Estimates for ideal, clean interfaces

{"compound": "Pm-3m VTc(100) on F-43m ErNiSb(110)", "method": "ML-r2SCAN+rVV10", "remark": "this method failed a lab check: work of separation", "work of separation [J/m²]": 3.22}
{"compound": "tetragonal chromium dioxide (110)/tetragonal magnesium fluoride (101)", "method": "ML-r2SCAN+rVV10", "remark": "this method failed a lab check: work of separation", "work of separation [J/m²]": 0.87}
{"compound": "orthorhombic tungsten ditelluride (001)/monoclinic Ir4Si5 (10-1)", "method": "ML-r2SCAN+rVV10", "work of separation [J/m²]": 1.06}
{"compound": "orthorhombic scandium digermanide (010)/tetragonal dimolybdenum nitride (101)", "method": "ML-r2SCAN+rVV10", "work of separation [J/m²]": 4.21}